Properties predicted by machine learning for possibly hypothetical materials (not first-principles results).

Crystal, Space group, Functional, Absolute value of the hydrostatic piezoelectric charge coefficient [pC/N]
RhSi3P2, P1, ML-r2SCAN, 0.57
tetragonal W₃Na₉SbS₁₆, "P4̄, no. 81", ML-r2SCAN, 0.04
tetragonal LiHoTe₂, "P4̄2₁m, no. 113", ML-r2SCAN+rVV10 and r2SCAN, 0.03
tetragonal La₂SrTe₄, "I4̄2d, no. 122", ML-r2SCAN+rVV10 and r2SCAN, 0.02
monoclinic SmSrGeN₃, "P2₁, no. 4", ML-r2SCAN, 3.14
rhombohedral Fe₄NiBeO₈, "R3m, no. 160", ML-r2SCAN+U and HSE06, 0.36
Cd4Te3S, P-43m, ML-r2SCAN+rVV10 and r2SCAN, 0.09
monoclinic C₁₇H₁₅ClO₂, "P2₁, no. 4", ML-r2SCAN, 1.99